These calculated values have been blurred a little, so none is exact.

If you need the three-dimensional diffusion barrier (upper limit) for S interstitial migration in GeO2 (P4_2/mnm, rutile, neutral charge state), approximate r2SCAN gives 1.66 eV.
The table lists the approximate r2SCAN E(+3/+1) - E_VBM for Ge replacing Ga paired with S replacing O in beta-Ga2O3 (C2/m) as -0.22 eV.
The approximate HSE06 ΔE (main interface site → interfacial interstitial site) for the Cl interstitial at the interface between Ge and the Si(111) substrate (1.95 x 10^14 cm^-2) (remark: another sort of site lies lower) is about 0.0 eV.
When Ca replacing Y paired with Ca replacing Y in cubic Y2O3 is treated with approximate HSE06, the pair binding energy (neutral pair from neutral constituents, isolated defects minus complex) is 0.88 eV.
Here the E(solute at interface) − E(solute in bulk GaAs) for Mg in place of Ga or In at the interface of In0.25Ga0.75As on GaAs(001) (1.56×10¹⁴ per cm²) is given by approximate HSE06 as -0.2 eV.
Q: What is the approximate r²SCAN+rVV10 unrelaxed interfacial cleavage energy for monolayer MoSSe (Se side down) on RuAl(110)? A: 0.81 J/m2.
Evaluating the segregation energy at the most favourable site for manganese in platinum at 700 K with approximate r2SCAN gives 0.00 eV.
For a system consisting of a Σ11(113) grain boundary in Cu with O in hole 1, in a 3-fold cell, the approximate r2SCAN grain boundary segregation energy per defect is -1.0 eV.
For a system consisting of magnesium in molybdenum at 450 K, the approximate r2SCAN free energy of grain boundary segregation is -0.62 eV.
We consider P for Si in plane 1 (site 3, with 4 Co and 2 Si as neighbours) at a contact of amorphous Co0.50Si0.50 on Si, sample 2, for which the approximate r²SCAN (VASP, relaxed) Φ_Bn shift is about -0.14 eV.
The entry for substitutional Al on Ge or Si sites at the Si0.5Ge0.5/Si(110) interface (1.19 x 10^14 cm^-2) (remark: the alloy is an ordered stand-in) records the approximate r2SCAN energy of segregation from the silicon interior to the interface as about -0.30 eV.
Q: What is the approximate PBE0 E(+4/+3) - E_VBM for Ge replacing In paired with Mo replacing In in bixbyite In2O3? A: 2.17 eV.
System: a C self-interstitial paired with F in an interstitial position in 4H-SiC; functional: approximate r2SCAN; E(−2/−3) - E_VBM: about 2.92 eV.
What does approximate r²SCAN+rVV10 with HSE06 band edges give for the valence band lineup (ZrNCl measured from LaOCl) of a LaOCl/ZrNCl van der Waals heterostructure (remark: this method failed a lab check: barrier for holes)? about 0.38 eV.
Modelling As replacing Ge paired with Ga replacing Ge in rutile GeO2 (P4_2/mnm) with approximate HSE06, one finds that the pair binding energy (neutral pair from neutral constituents, isolated defects minus complex) is about 4.03 eV.
Note that the approximate HSE06 E_CBM - E(+6/0) for C replacing O paired with W replacing Hf in HfZrO4 (Pc, atomically ordered alloy) (remark: the host may rearrange around C_O–W_Hf(+6); C_O–W_Hf(+6) may not be converged) is 3.7 eV.
